ML-r2SCAN+rVV10 gives the YVO₄(110) (zircon type)/Co(0001) interface (remark: this method failed a lab check) a W_sep of 1.04 J m-2. ML-r2SCAN+rVV10 gives Ta(110) on Pd-ended PdCoO2(0001) (delafossite structure) (remark: this method failed a lab check) a W_sep of 6.04 J m-2. ML-r2SCAN+rVV10 gives the LiCl(001) (rock salt type)/Re(0001) interface (remark: this method failed a lab check) a W_sep of 0.45 J m-2. ML-r2SCAN+rVV10 gives Cu(111) on SrO(001) (rock salt structure) (remark: this method failed a lab check) a W_sep of 0.86 J m-2. ML-r2SCAN+rVV10 predicts that the C-terminated MoC(0001) (tungsten carbide type)/Ag(111) interface (remark: this method failed a lab check) has a W_sep of 2.71 J m-2. ML-r2SCAN+rVV10 gives the CaMoO₄(001) (scheelite type)/TiN(001) interface (remark: this method failed a lab check) a W_sep of 0.91 J m-2. ML-r2SCAN+rVV10 predicts that the Bi₂O₃(010) (bismite type)/Co(0001) interface (remark: this method failed a lab check) has a W_sep of 1.01 J m-2. ML-r2SCAN+rVV10 predicts that Pd(111) on Ca-ended CaTiO3(010) (orthorhombic perovskite structure) (remark: this method failed a lab check) has a W_sep of 1.15 J m-2. ML-r2SCAN+rVV10 predicts that Cu3Au(111) on NiGe(111) (MnP structure) (remark: this method failed a lab check) has a W_sep of 2.51 J m-2. ML-r2SCAN+rVV10 gives the BeAl₂O₄(100) (olivine type)/RuAl(110) interface (remark: this method failed a lab check) a W_sep of 1.72 J m-2. ML-r2SCAN+rVV10 predicts that Ga(010) on HfO2(101) (tetragonal zirconia structure) (remark: this method failed a lab check) has a W_sep of 0.75 J m-2. ML-r2SCAN+rVV10 predicts that the WC-terminated W₂C(110) (ζ-Fe2N type)/Bi(0001) interface (remark: this method failed a lab check) has a W_sep of 1.62 J m-2. ML-r2SCAN+rVV10 gives the Ca-terminated CaZrO₃(010) (orthorhombic perovskite type)/CuAu(101) interface (remark: this method failed a lab check) a W_sep of 0.98 J m-2. ML-r2SCAN+rVV10 predicts that the WO₃(1̄01) (monoclinic tungsten trioxide type)/Sb(0001) interface (remark: this method failed a lab check) has a W_sep of 0.35 J m-2. ML-r2SCAN+rVV10 gives the Ti-terminated Ti₂SnC(0001) (211 MAX type)/Pd(111) interface (remark: this method failed a lab check) a W_sep of 5.64 J m-2. ML-r2SCAN+rVV10 gives Bi(0001) on Mg-ended MgB2(0001) (aluminium diboride structure) (remark: this method failed a lab check) a W_sep of 0.82 J m-2.